Machine-learning estimates, not calculations

* Ni3P(100) (I-4) on a PbTe(110) (Fm-3m) substrate: ML-predicted r²SCAN+rVV10 (remark: this method failed a lab check: work of separation) work of interfacial separation 1.49 J/m²
* Cmcm SrSn(001) on P6/mmm ZrB2(11-20): ML-predicted r²SCAN+rVV10 work of interfacial separation 1.76 J/m²
* InGaAs2(100) (P-4m2) [zincblende (110)] on a Mg3Sb2(0001) (P-3m1) substrate: ML-predicted r²SCAN+rVV10 work of interfacial separation 0.9 J/m²
* Sb2Te(0001) (P-3m1) on a CaCd2As2(0001) (P-3m1) substrate: ML-predicted r²SCAN+rVV10 (remark: this method failed a lab check: work of separation) work of interfacial separation 0.6 J/m²
* Pm-3m K3OI(100) on P-421m BaSe3(001): ML-predicted r²SCAN+rVV10 work of interfacial separation 0.64 J/m²
* TmAu(110) (Pm-3m) on a SrSn2As2(0001) (R-3m) substrate: ML-predicted r²SCAN+rVV10 work of interfacial separation 1.29 J/m²
* Pb(001)/WSi2(101) interface: ML-predicted r²SCAN+rVV10 (remark: this method has passed no lab check, and failed one on pairs that react) work of separation (WoS) 1.4 J/m²
* FeAs2(101) (Pnnm) on a ZnIn2Se4(100) (I-4) substrate: ML-predicted r²SCAN+rVV10 work of interfacial separation 0.77 J/m²
* W(110) (Im-3m) on a Pd7Se4(110) (P2_12_12) substrate: ML-predicted r²SCAN+rVV10 work of interfacial separation 3.83 J/m²
* P63/mmc Nb4AlC3(0001) on Fd-3m HfW2(110): ML-predicted r²SCAN+rVV10 work of interfacial separation 4.67 J/m²
* C2/m TiO(001) on R-3 Pd20Te7(11-20): ML-predicted r²SCAN+rVV10 work of interfacial separation 2.44 J/m²
* Fm-3m TiC(100) on F-43m TmNiSb(100): ML-predicted r²SCAN+rVV10 (remark: this method failed a lab check: work of separation) work of interfacial separation 1.97 J/m²